Surrogate-model predictions

crystal  theory  remark  work of separation W_sep [J/m2]
TaB2(10-11) [P6/mmm] deposited on TaN(10-10) [P-62m]  ML-estimated r2SCAN+rVV10  -  3.19
I-42d ZnCN2(110) on Pm-3m KMgF3(110)  ML-estimated r2SCAN+rVV10  -  0.56
Mo3Al2C(110) [P4_132] deposited on Pt3Te4(0001) [R-3m]  ML-estimated r2SCAN+rVV10  -  1.59
Sr2Ru3O10(100) [C2/m] deposited on InVO4(010) [Cmcm]  ML-estimated r2SCAN+rVV10  this method failed a lab check: work of separation  0.88